Machine-learning estimates, not calculations

compound; method; interface separation energy [J/m^2]
cubic LaZn(110) on a tetragonal Pd4Se(100) substrate; estimated r2SCAN+rVV10; 3.88